Machine-learning estimates, not calculations

* orthorhombic LaAsTe(100)/orthorhombic KCuO₂(010) interface: ML-estimated r²SCAN+rVV10 interfacial work of separation 1.34 J/m^2
* Fm-3m Ac(111) on Pbam Ti9Se2(100): ML-estimated r²SCAN+rVV10 interfacial work of separation 2.35 J/m^2
* Im-3m Mo(110) on P21/c Sr2B2O5(101): ML-estimated r²SCAN+rVV10 (remark: this method failed a lab check: work of separation) interfacial work of separation 0.43 J/m^2
* kesterite Cu₂ZnSnS₄(001)/Ruddlesden-Popper Ca₃Ti₂O₇(100) interface: ML-estimated r²SCAN+rVV10 interfacial work of separation 1.17 J/m^2
* P63/mmc Be(10-11) on Fm-3m TbTe(100): ML-estimated r²SCAN+rVV10 interfacial work of separation 1.33 J/m^2
* fcc Ag(110)/cubic NdSe(100) interface: ML-estimated r²SCAN+rVV10 interfacial work of separation 1.36 J/m^2
* P-3m1 Tm2O2S(0001) on R-3c Cr2O3(0001): ML-estimated r²SCAN+rVV10 interfacial work of separation 1.2 J/m^2
* AgMg(110) deposited on CdF₂(110) (fluorite type): ML-estimated r²SCAN+rVV10 (remark: this method failed a lab check: a work of adhesion's change between two substrates) interfacial work of separation 1.98 J/m^2
* P42/mnm TiO2(100) on Fm-3m SrO(100): ML-estimated r²SCAN+rVV10 interfacial work of separation 0.5 J/m^2
* rhombohedral NiS(02-21)/perovskite KMgH₃(110) interface: ML-estimated r²SCAN+rVV10 (remark: this method failed a lab check: work of separation) interfacial work of separation 1.2 J/m^2
* Fd-3m ZrW2(100) on I4/mcm SrS2(001): ML-estimated r²SCAN+rVV10 (remark: this method failed a lab check: work of separation) interfacial work of separation 3.26 J/m^2
* Imm2 Cu2SnTe3(010) on I41/amd LuPO4(100): ML-estimated r²SCAN+rVV10 (remark: this method failed a lab check: work of separation) interfacial work of separation 0.46 J/m^2
* α-Ti₃AlC₂(0001)/hexagonal NbB₂(10-11) interface: ML-estimated r²SCAN+rVV10 interfacial work of separation 4.4 J/m^2
* cubic PtAl(110)/delafossite PtCoO₂(0001) interface: ML-estimated r²SCAN+rVV10 interfacial work of separation 4.94 J/m^2
* C15 HfMo₂(110)/tetragonal BaMoO₄(112) interface: ML-estimated r²SCAN+rVV10 (remark: this method failed a lab check: work of separation) interfacial work of separation 1.75 J/m^2
* P4/mmm MnGa(001) on P-3m1 CaMg2As2(10-11): ML-estimated r²SCAN+rVV10 (remark: this method failed a lab check: work of separation) interfacial work of separation 1.36 J/m^2